Machine-learning estimates, not calculations

{"formula": "Pm-3m NiAl(111) on Pm-3m CoGa(110)", "xc": "surrogate r²SCAN+rVV10", "work of separation [J/m²]": 3.2}
{"formula": "KH(100)/ZnSe(100) stack", "xc": "surrogate r²SCAN+rVV10", "work of separation [J/m²]": 0.8}
{"formula": "Zr2Se(010)/DyH2(111) stack", "xc": "surrogate r²SCAN+rVV10", "work of separation [J/m²]": 1.8}
{"formula": "PtSi(101)/UO2F2(0001) stack", "xc": "surrogate r²SCAN+rVV10", "remark": "this method failed a lab check: work of separation", "work of separation [J/m²]": 0.5}
{"formula": "Cs2Se3(110)/GaAs(111)B stack", "xc": "surrogate r²SCAN+rVV10", "work of separation [J/m²]": 0.9}
{"formula": "HfTe5(021)/AlTi4N3(0001) stack", "xc": "surrogate r²SCAN+rVV10", "work of separation [J/m²]": 2.4}
{"formula": "interface between Sb(0001) and BaO(001)", "xc": "surrogate r²SCAN+rVV10", "remark": "this method failed a lab check: a work of adhesion's change between two substrates", "work of separation [J/m²]": 0.4}
{"formula": "Pbam Ca2SnO4(010) on Cmcm CsCuO(110)", "xc": "surrogate r²SCAN+rVV10", "work of separation [J/m²]": 1}